Task: estimate the ML-r²SCAN+rVV10 shifted to the HSE06 gap result for Rb3LiCl4 in R-3c, rhombohedral.
Answer: photon energy hν at the 10 per micron onset of direct absorption 7.2 eV

Task: estimate the ML-r²SCAN+U shifted to the HSE06 gap result for Rb2VCl5 in Fmm2, orthorhombic.
Answer: photon energy hν at the 10 per micron onset of direct absorption 4.6 eV